formula	method	remark	result
PbZr$_{x}$Sn$_{1-x}$O$_{3}$ (x = 0.25)/YInO$_{3}$ heterostructure (substrate: SrZrO$_{3}$(001))	an ML model of a dielectric-dependent hybrid + spin-orbit coupling	this method failed a lab check	VBM of PbZr$_{0.25}$Sn$_{0.75}$O$_{3}$ relative to YInO$_{3}$ 0.46 eV
β-AlGaO$_{3}$/β-AlIn$_{x}$Ga$_{1-x}$O$_{3}$ (x = 0.5) heterostructure (substrate: β-Al$_{1.25}$Ga$_{0.75}$O$_{3}$(001))	an ML model of a dielectric-dependent hybrid + spin-orbit coupling	this method failed a lab check	VBM of β-AlGaO$_{3}$ relative to β-AlIn$_{0.5}$Ga$_{0.5}$O$_{3}$ -0.29 eV
Ba0.5Pb0.5SnO3/BaHf0.25Sn0.75O3 on BaSn0.75Ge0.25O3(001)	an ML model of a dielectric-dependent hybrid + spin-orbit coupling	this method failed a lab check	VBM of Ba$_{0.5}$Pb$_{0.5}$SnO$_{3}$ relative to BaHf$_{0.25}$Sn$_{0.75}$O$_{3}$ 0.44 eV
La0.5Bi0.5ScO3/BaZr0.5Ge0.5O3 on PbSnO3(001)	an ML model of a dielectric-dependent hybrid + spin-orbit coupling	this method failed a lab check	VBM of La$_{0.5}$Bi$_{0.5}$ScO$_{3}$ relative to BaZr$_{0.5}$Ge$_{0.5}$O$_{3}$ 1.00 eV